Estimates, from a fitted model

Columns: ML-estimated direct gap [electronvolts]; ML-estimated fundamental band gap [eV]; ML-estimated θ_D [K]; ML-estimated thermal conductivity [W/mK]
GeO$_{0.68}$Te$_{0.32}$ 1.49 1.14 229 1.82
Sr$_2$NbBO$_6$ 4.24 3.74 433 2.28
La2LiOs0.3Re0.7O6 1.02 0.78 376 1.94
NaLiCdSe2 (P-3m1) 2.22 2.11 243 1.53
YAg$_3$Br$_6$ 3.44 3.03 129 0.305
BNiBi 1.10 0.53 272 19.4
GeSe$_{0.2}$S$_{0.8}$ 1.49 1.46 260 1.43
Co$_{0.95}$Fe$_{0.05}$HO$_2$ 2.49 1.98 601 8.2
V$_{0.001}$Mo$_{0.999}$S$_2$ 1.88 1.83 305 85
Ag$_2$CuCl$_4$ 1.94 1.95 152 0.489
GaP$_{0.98}$Bi$_{0.02}$ 2.26 2.15 429 39.8
SrSe$_3$ 1.65 1.55 215 1.16
Cs$_2$GaH$_6$O$_{12}$ (P$\bar{3}$, #147) 5.35 4.54 239 0.87
Nd$_2$S$_{0.1}$O$_{2.9}$ 5.20 4.62 370 2.70
CuH10C4S2ClN2 2.86 2.82 292 1.64
Gd$_2$TiCuO$_6$ 2.26 1.95 416 2.40
KErSiS4 (P21) 3.73 3.59 243 1.36
Hf0.5Ta0.5N0.52O1.48 2.79 2.28 448 3.44
BiIS0.66O0.34 1.57 1.33 136 0.66
Na$_2$CsAs 1.06 0.70 174 0.87
H$_{0.6}$Co$_{0.9}$Ni$_{0.1}$O$_2$ 1.90 1.39 511 6.1
Cr$_2$CoAuO$_8$ 1.82 1.47 306 2.69
La$_{1.29}$Bi$_{0.71}$S$_3$ 1.79 1.34 256 0.87
SrHoAgSe3 2.40 2.17 218 1.04
Ba$_7$O$_{12}$Sm 3.86 3.35 282 0.98
SrErAgS3 (Cmcm) 2.97 2.71 263 1.23
GeS0.7Se0.3 1.45 1.45 251 1.44
ZnSc2O4 5.23 5.06 600 8.7
GaGe 0.73 0.72 291 15.9
Ba2Al4ZnGa2P8 1.78 1.78 369 2.72
Li$_6$C$_9$N$_{14}$ 5.53 5.08 466 6.3
Ba$_3$Zn$_2$Se$_2$Cl$_6$ 4.51 3.96 205 0.66